Machine-learning estimates for known or invented materials (not calculations).

| Compound | Space group | Case | Method | Remark | Result |
|---|---|---|---|---|---|
| cesium tetrabromocadmate | Pnma | - | ML-r2SCAN+rVV10 | - | CBM effective mass 0.43 m₀ |
| La₂BiO₂(103) on SnO₂(100) | - | - | ML-r2SCAN+rVV10 | this method failed a lab check | ideal work of separation 1.56 J/m² |
| Li₃BaMgPN₄ | P2₁ | - | ML-DFT (r2SCAN) | - | static dielectric constant κ 13.9 |
| Bi₄O₇(010) on TiSi(210), coincidence cell 2 | - | - | ML-r2SCAN+rVV10 | this method failed a lab check | ideal work of separation 1.89 J/m² |
| Co₀.₂₇Sb₀.₃Te₀.₄₃ glass | - | - | ML-DFT (r2SCAN) | a learned potential made the glass | εs 29.9 |
| Ta₀.₇₃La₀.₂₅Sc₀.₀₂O₂.₂₃ glass | - | - | ML-hybrid DFT (HSE06) | a learned potential made the glass | estimated bandgap with tail states 4.80 eV |
| a-HfO₂/Ta₃Zn interface | - | - | ML-DFT (r2SCAN) | a learned potential made the glass | unrelaxed work of separation 2.35 J/m² |
| Ge(100) contacted by Pt₂Si | - | - | ML-r2SCAN with HSE06 band edges | this method failed a lab check | Schottky barrier to the conduction band 0.65 eV |
| copper | - | Cs as a dilute alloying solute | ML-DFT (r2SCAN) | - | solution energy E_sol (elemental solute reference) 4.91 eV |
| AgGeSbSe₃ | Cc | - | ML-DFT (r2SCAN) | - | CBM effective mass 0.42 m₀ |
| Y2Pd6P3 | P-62m | - | ML-r2SCAN+rVV10 | - | incompressibility 152 GPa |
| MgCdZn2Te4 | I-42m | Zn vacancy, in the growth that favours it most | ML-r2SCAN+rVV10 with HSE06 band edges | further charges may be stable | formation energy with the Fermi level at midgap 0.84 eV |